# ML estimates for possibly hypothetical materials (not simulated directly)

ML-HSE06 on a learned potential's paths predicts that interstitial Cr (Cr$_{i}$) diffusion in Ba$_{2}$Cr$_{4}$Te$_{7}$O (space group #4) (ion charge: 1, path: the easiest) has a migration barrier of 0.94 eV.
ML-HSE06 on a learned potential's paths gives Zn migration by the interstitial mechanism in Zn16PoTeS14 (space group Pm) (charge: 2, path: the easiest) a migration barrier of 0.49 eV.
ML-HSE06 on a learned potential's paths predicts that interstitial Be (Be$_{i}$) diffusion in BeS (space group #216) (ion charge: 2, path: the easiest) has a migration barrier of 0.78 eV.
ML-r²SCAN+rVV10 on a learned potential's paths predicts that interstitial Se (Se$_{i}$) diffusion in SrSe (space group #225) (path: the easiest) has a migration barrier of 0.21 eV.
ML-HSE06 on a learned potential's paths predicts that Cd migration by the interstitial mechanism in CdS (space group F-43m) (charge: 2, path: the easiest) has a migration barrier of 0.62 eV.
ML-r²SCAN on a learned potential's paths gives interstitial N (N$_{i}$) diffusion in Hf$_{2}$ZrN$_{2}$ (space group #166) (path: the easiest) a migration barrier of 1.93 eV.
ML-HSE06 on a learned potential's paths predicts that Se vacancy hopping in Sc$_{2}$Se$_{3}$ (space group #166) (ion charge: -2, path: the easiest) has a migration barrier of 1.57 eV.
ML-r²SCAN on a learned potential's paths gives O migration by the vacancy mechanism in ZnInGaO4 (space group R3m) (charge: -2, path: the easiest) a migration barrier of 1.29 eV.
ML-r²SCAN on a learned potential's paths predicts that Cu vacancy hopping in Cu$_{2}$HgGeS$_{4}$ (space group #121) (ion charge: 1, path: the easiest) has a migration barrier of 1.05 eV.
ML-r²SCAN on a learned potential's paths predicts that P vacancy hopping in LaBa$_{2}$P$_{9}$ (space group #166) (path: the easiest) has a migration barrier of 0.82 eV.
ML-r²SCAN on a learned potential's paths gives interstitial Al (Al$_{i}$) diffusion in Al$_{21}$Cu$_{16}$Sn$_{3}$ (space group #1) (path: the easiest) a migration barrier of 0.60 eV.
ML-HSE06 on a learned potential's paths gives interstitial Al (Al$_{i}$) diffusion in AlWO$_{4}$ (space group #12) (ion charge: 3, path: the easiest) a migration barrier of 0.49 eV.
ML-HSE06 on a learned potential's paths gives F vacancy hopping in elpasolite Cs$_{2}$KEuF$_{6}$ (ion charge: 1, path: the easiest) a migration barrier of 0.31 eV.
ML-r²SCAN on a learned potential's paths gives Na vacancy hopping in Na$_{4}$TaNb$_{3}$O$_{12}$ (space group #146) (ion charge: 1, path: the easiest) a migration barrier of 1.08 eV.
ML-HSE06 on a learned potential's paths gives Cd vacancy hopping in HgCd$_{7}$Te$_{8}$ (space group #216) (ion charge: 2, path: the easiest) a migration barrier of 1.09 eV.
ML-r²SCAN on a learned potential's paths predicts that Ga vacancy hopping in Lu$_{7}$Ga$_{2}$As$_{2}$ (space group #44) (path: the easiest) has a migration barrier of 2.40 eV.